Surrogate-model predictions

{"compound": "theta-aluminum oxide", "system": "(Ca_Al + Fe_Al) complex", "method": "ML-predicted DFT-HSE06", "binding energy (positive if they attract) (Fermi level at mid-gap) [eV]": 0.16}
{"compound": "3C-silicon carbide", "system": "V_Si-mediated Re_Si diffusion, singly negative", "method": "surrogate DFT-r2SCAN", "migration barrier [eV]": 4.32}
{"compound": "monoclinic hafnia", "system": "(C_O + Fe_Hf) complex", "method": "ML-predicted DFT-HSE06", "remark": "shallow levels aren't counted", "transition level above valence band (+5/+4) [eV]": 1.65}